Machine-learning estimates, not calculations

ML-predicted r2SCAN+rVV10 predicts that orthorhombic Ba2ZnBi2(110) covered by body-centered tetragonal In(101) (remark: this method failed a lab check: work of separation) has a work of separation of 0.81 J/m². ML-predicted r2SCAN+rVV10 gives orthorhombic SrCaSi(100) covered by TaN(11-20) (P-6m2) (remark: this method failed a lab check: work of separation) a work of separation of 2.16 J/m². ML-predicted r2SCAN+rVV10 predicts that cubic ScF3(100) covered by tetragonal SrS2(112) has a work of separation of 0.99 J/m². ML-predicted r2SCAN+rVV10 predicts that CsCl-type TmTl(111) covered by A15 Cr3Si(110) has a work of separation of 3.24 J/m². ML-predicted r2SCAN+rVV10 gives cubic KZnF3(110) covered by cubic PtSn2(111) (remark: this method failed a lab check: work of separation) a work of separation of 0.43 J/m². ML-predicted r2SCAN+rVV10 gives Fd-3m ZrW2(110) on Fd-3m La2Zr2O7(110) (remark: this method failed a lab check: work of separation) a work of separation of 1.58 J/m². ML-predicted r2SCAN+rVV10 predicts that cubic LiI(100) covered by marcasite-type NiSb2(010) (remark: this method failed a lab check: work of separation) has a work of separation of 0.24 J/m². ML-predicted r2SCAN+rVV10 gives hexagonal NiSb(10-10) covered by hexagonal Ta2AlC(0001) a work of separation of 3.27 J/m². ML-predicted r2SCAN+rVV10 predicts that cubic SrO(100) covered by orthorhombic MgTi2O5(110) has a work of separation of 1.07 J/m². ML-predicted r2SCAN+rVV10 gives cubic Fe(100) covered by orthorhombic PdSi(101) a work of separation of 3.43 J/m². ML-predicted r2SCAN+rVV10 gives scheelite-type CaZnF4(101) covered by hexagonal ScB2(0001) (remark: this method failed a lab check: work of separation) a work of separation of 2.95 J/m². ML-predicted r2SCAN+rVV10 predicts that P-3m1 La2O2S(0001) on P63/mmc MoS2(0001) has a work of separation of 0.45 J/m².